Surrogate-model predictions

cubic Fe(110)/palmierite-type Ba3V2O8(01-12) was studied in ML-estimated r2SCAN+rVV10 (remark: this method failed a lab check: work of separation), where its work of separation equals 0.9 J/m².
Within ML-estimated r2SCAN+rVV10, α-GaF3(10-14)/orthorhombic SrZrO3(001) is found to have a work of separation of 1.89 J/m².
P63/mmc Mo2GaC(0001) on P21212 Pd7Se4(110) was studied in ML-estimated r2SCAN+rVV10, where its work of separation equals 3.62 J/m².
face-centered cubic Rh(100)/tetragonal CuGaS2(110) was studied in ML-estimated r2SCAN+rVV10 (remark: this method failed a lab check: work of separation), where its work of separation equals 2.46 J/m².